Output of a DFT surrogate for real and hypothetical materials (not simulated directly)

ordered CdSe₀.₈₇₅Te₀.₁₂₅ in F4̄3m by ML-r2SCANh -> electronic permittivity 6.26
Sr11SiGe2P6 in C2 by ML-r2SCAN -> mean linear thermal expansion at 300 K 13.5 ppm/K